Estimates, from a fitted model

# ML-estimated refractive index; ML-estimated highest optical phonon frequency [cm⁻¹]; ML-estimated θ_D [kelvins]; ML-estimated shear modulus [GPa]
Sr(AsF6)2: 1.34, 766, 225, 10
AlSi₁.₉Sn₀.₁HO₆: 1.59, 2087, 633, 56
N2H12PdBr4O2: 1.78, 2906, 219, 8.0
AlF₇Li₂Zn: 1.39, 698, 477, 36
Sr₆Co₅Si₆Mn₃O₂₉: 1.86, 983, 461, 48
KSb3CuO9: 1.92, 845, 421, 56
TaKS₂O₇: 1.73, 1139, 282, 19
cubic Mo₃Ca₂K₂O₁₂ (No. 198): 1.71, 946, 299, 18